Rough figures, taken from calculations and perturbed at random

Q: What does approximate HSE06 give for F on O's site next to W on Hf's site in HfZrO4 (Pc) (an ordered alloy) (remark: some electrons of F_O–W_Hf(-2) may be the host's own)?
A: The trap level E<sub>t</sub> − E<sub>v</sub> (-1/-2) is 4.66 eV.

Task: estimate the approximate r2SCAN result for Va<sub>Si</sub>-mediated Sn<sub>Si</sub> diffusion in 3C-SiC (1- charge state, unpaired electrons: 1) (remark: The final single points moved r2SCAN's barrier by -0.13 eV, so it depends on the k-points, or on which electronic state a run finds; At the lowest form or the saddle a carrier is only weakly bound, and spreads over much of the supercell).
Answer: migration barrier in all three dimensions 4.08 eV

Q: What does approximate HSE06 give for the sulfur–sulfur complex (S<sub>O</sub>–S<sub>O</sub>) in monoclinic HfO<sub>2</sub> (#14) (remark: a level of S_O–S_O may be missing)?
A: The trap level E<sub>t</sub> − E<sub>v</sub> (0/-1) is 5.46 eV.